Machine-learning estimates for real and hypothetical materials

ML-HSE06 + SOC run on In0.8125Ga0.1875As/AlAs0.625P0.375 on InP(001) (remark: this method failed a lab check) finished: barrier height for electrons going from In0.8125Ga0.1875As to AlAs0.625P0.375 = 0.58 eV
ML-HSE06 run on sodium samarium zinc telluride NaSmZnTe3 [No. 63] (remark: 4f levels left out) finished: estimated band gap = 1.82 eV
ML-r²SCAN run on non-crystalline P71Hf14Fe15 (remark: a learned potential made the glass; the modulus is about 15% above a fully relaxed glass's) finished: modulus of elasticity in tension = 109 GPa
ML-r²SCAN with HSE06 band edges run on CaGe4O9 [C2], Li on Ca's site, in the growth that favours it most (remark: further charges may be stable) finished: energy of defect formation with the Fermi level at the gap centre = 1.29 eV
ML-r²SCAN run on intermetallic Cr3NiRh4 [No. 139] finished: formation energy = -0.10 eV per atom
ML-r²SCAN run on P solute in Cu at 650 K finished: free energy change per solute atom on segregation from the bulk to grain boundaries = -0.85 eV
ML-r²SCAN0 run on hafnium zirconium tin oxide HfZr3Sn4O12 [No. 1] finished: electronic dielectric constant = 4.83
ML-r²SCAN run on YNbF6 [Cm] finished: electron effective mass = 8.6 m₀